# A fitted model's guesses for materials that may not exist (not calculations)

Bi₄P₂Te₃ [P3̄m1] | ML-r²SCAN+D4 | ρ_calc 7.85 g/cm3